These calculated values have been blurred a little, so none is exact

At the approximate HSE06 level, the F_O-La_Al pair in α-Al2O3 (space group R-3c) shows a transition level below conduction band (+2/+1) of 7.36 eV.